Estimated by a model fitted to DFT

Formula  Symmetry  Case  Functional  Result
ferroelectric orthorhombic HfO2  -  Al on Hf's site next to interstitial Fe  estimated HSE06  binding energy (positive if they attract) (Al_Hf(-1) + Fe_i(+2) → Al_Hf–Fe_i(+1)) 1.3 eV
wurtzite GaN  P63mc  interstitial Be atom and interstitial H on neighbouring sites  ML-predicted HSE06  binding energy (positive if they attract) (Fermi level at mid-gap) -0.4 eV